Learned estimates of DFT results for real and hypothetical materials (not first-principles results).

ML-r²SCAN run on TaNb2Mo3 in Pm, (001) surface finished: surface formation energy = 2.77 J m⁻²